Estimates, from a fitted model

# ML-estimated hardness [GPa]; ML-estimated formation enthalpy [eV/atom]
DyTiNb | 2.04 -0.02
B4Ni2O10Sr2 [P2_1/c, monoclinic] | 7.1 -2.56
C2CrTa | 22.0 -0.38
AlCr2Ga2 | 4.44 -0.14
PZr2 | 10.0 -1.22
LuMoScW | 3.60 -0.04
C3Ga4 | 9.2 0.16
VIrAs [Pnma] | 7.3 -0.49
Cl5O17Re3Tl2 | 1.80 -1.00